Surrogate-model predictions

crystal & theory & remark & work of separation [J/m²] \\
\hline
hexagonal LaZn₅(0001)/MgCu2-type HfMo₂(111) stack & ML-predicted r²SCAN+rVV10 & - & 4.3 \\
Fm-3m Ac(111) on Fd-3m Si(110) & ML-predicted r²SCAN+rVV10 & this method failed a lab check: work of separation & 2.7 \\